Surrogate-model predictions

Within ML-estimated HSE06 hybrid DFT, Fᵢ-Feᵢ in ordered Hf₀.₅Zr₀.₅O₂ in Pc (ordered alloy) (remark: shallow levels aren't counted) is found to have a transition level above valence band (-1/-3) of 5.31 eV.

Be_Si-Cl_C in 3C-carborundum in F-43m was studied in ML-estimated HSE06 hybrid DFT (remark: shallow levels aren't counted), where its transition level above valence band (+1/-1) equals 2.22 eV.

Within estimated HSE06 hybrid DFT, Cu on Hf's site next to interstitial Li in monoclinic HfO2 in P21/c (remark: shallow levels aren't counted) is found to have a transition level above valence band (0/-1) of 1.66 eV.

F on N's site next to Si on N's site in wurtzite GaN in P63mc was studied in estimated HSE06 hybrid DFT (remark: shallow levels aren't counted), where its transition level above valence band (+3/+2) equals 0.35 eV.